Learned estimates of DFT results for real and hypothetical materials (not first-principles results).

ML-r2SCAN gives amorphous Mg57Sr32Si11 oxide (remark: a learned potential made the glass) a predicted gap with tail states of 3.5 eV. ML-r2SCAN gives amorphous Sr61Si34Sc5 oxide (remark: a learned potential made the glass) a predicted gap with tail states of 3.9 eV. ML-HSE06 gives a-TiGeON (22.3 at.% Ti, 13.1 at.% Ge, 52.3 at.% O and 12.3 at.% N) (remark: a learned potential made the glass) a predicted gap with tail states of 3.2 eV. ML-HSE06 predicts that amorphous aluminum silicon tantalum oxide (Al0.51Si0.45Ta0.04O1.765) (remark: a learned potential made the glass) has a predicted gap with tail states of 5.5 eV. ML-HSE06 gives amorphous Ge24Sb30Te46 (remark: a learned potential made the glass) a predicted band gap Eg excluding band-tail states of 1.2 eV. ML-HSE06 predicts that amorphous gallium tantalum scandium oxide (Ga0.42Ta0.3Sc0.28O1.8) (remark: a learned potential made the glass) has a predicted gap with tail states of 4.9 eV. ML-HSE06 gives a-Se-As (28 at.% As, balance Se) (remark: a learned potential made the glass) a predicted band gap Eg excluding band-tail states of 2.2 eV. ML-r2SCAN+D3 gives amorphous Ge53S47 (remark: a learned potential made the glass) a predicted band gap Eg excluding band-tail states of 1.5 eV. ML-HSE06 predicts that amorphous La58Al24Si18 oxide (remark: a learned potential made the glass) has a predicted gap with tail states of 5.3 eV. ML-HSE06 gives a-TaSiAlON (13.2 at.% Ta, 12.9 at.% Si, 10.7 at.% Al, 39.8 at.% O and 23.4 at.% N) (remark: a learned potential made the glass) a predicted gap with tail states of 3.5 eV. ML-HSE06 gives amorphous silicon aluminum lanthanum strontium oxide (Si0.43Al0.3La0.23Sr0.04O1.695) (remark: a learned potential made the glass) a predicted gap with tail states of 5.6 eV. ML-r2SCAN+D3 gives a-Ge-Se-Si-Te-Sb (26 at.% Se, 19 at.% Si, 10 at.% Te and 7 at.% Sb, balance Ge) (remark: a learned potential made the glass) a predicted band gap Eg excluding band-tail states of 1.3 eV. ML-HSE06 predicts that amorphous As68Al26La6 oxide (remark: a learned potential made the glass) has a predicted gap with tail states of 4.7 eV. ML-HSE06 gives a-S-As-Ge (13 at.% As and 9 at.% Ge, balance S) (remark: a learned potential made the glass) a predicted band gap Eg excluding band-tail states of 3.0 eV. ML-r2SCAN+D3 predicts that a-Se-Sb-As-Ge (33 at.% Sb, 19 at.% As and 11 at.% Ge, balance Se) (remark: a learned potential made the glass) has a predicted band gap Eg excluding band-tail states of 1.3 eV. ML-HSE06 predicts that amorphous Si25As75 (remark: a learned potential made the glass) has a predicted band gap Eg excluding band-tail states of 1.9 eV. ML-r2SCAN gives amorphous Si56La21Y13Al10 oxide (remark: a learned potential made the glass) a predicted gap with tail states of 4.5 eV. ML-r2SCAN+D3 gives a-Te-Ge-S (41 at.% Ge and 11 at.% S, balance Te) (remark: a learned potential made the glass) a predicted band gap Eg excluding band-tail states of 1.0 eV. ML-HSE06 gives a-GaScON (39.3 at.% Ga, 1.6 at.% Sc, 54.3 at.% O and 4.7 at.% N) (remark: a learned potential made the glass) a predicted gap with tail states of 3.7 eV. ML-HSE06 predicts that a-As-S-Sb (30 at.% S and 25 at.% Sb, balance As) (remark: a learned potential made the glass) has a predicted band gap Eg excluding band-tail states of 1.7 eV. ML-r2SCAN+D3 gives a-Al-Se-Te-Ga (29 at.% Se, 22 at.% Te and 19 at.% Ga, balance Al) (remark: a learned potential made the glass) a predicted band gap Eg excluding band-tail states of 1.9 eV. ML-r2SCAN+D3 predicts that a-Se-Sb-Ge (13 at.% Sb and 11 at.% Ge, balance Se) (remark: a learned potential made the glass) has a predicted band gap Eg excluding band-tail states of 1.4 eV. ML-HSE06 gives Si25.6Ca9.5Ta4.3O38.8N21.8 glass (remark: a learned potential made the glass) a predicted gap with tail states of 3.8 eV. ML-HSE06 gives a-S-Sb-Ge (13 at.% Sb and 11 at.% Ge, balance S) (remark: a learned potential made the glass) a predicted band gap Eg excluding band-tail states of 2.5 eV. ML-r2SCAN+D3 gives a-Te-Ge-Se (18 at.% Ge and 5 at.% Se, balance Te) (remark: a learned potential made the glass) a predicted band gap Eg excluding band-tail states of 1.0 eV. ML-HSE06 gives a-Se-Sb (9 at.% Sb, balance Se) (remark: a learned potential made the glass) a predicted band gap Eg excluding band-tail states of 1.9 eV. ML-r2SCAN gives amorphous Al48Si29La23 oxide (remark: a learned potential made the glass) a predicted gap with tail states of 4.3 eV. ML-HSE06 predicts that amorphous silicon aluminum yttrium oxide (Si0.56Al0.32Y0.12O1.78) (remark: a learned potential made the glass) has a predicted gap with tail states of 5.8 eV. ML-HSE06 predicts that a-Se-Te-Ge-Al (28 at.% Te, 25 at.% Ge and 17 at.% Al, balance Se) (remark: a learned potential made the glass) has a predicted band gap Eg excluding band-tail states of 1.8 eV. ML-HSE06 gives a-S-Si-Ge (20 at.% Si and 14 at.% Ge, balance S) (remark: a learned potential made the glass) a predicted band gap Eg excluding band-tail states of 3.3 eV. ML-r2SCAN gives a-LaSiON (20.1 at.% La, 17.1 at.% Si, 59.7 at.% O and 3.1 at.% N) (remark: a learned potential made the glass) a predicted gap with tail states of 4.0 eV. ML-r2SCAN+D3 gives a-Te-S-Si (25 at.% S and 15 at.% Si, balance Te) (remark: a learned potential made the glass) a predicted band gap Eg excluding band-tail states of 1.2 eV.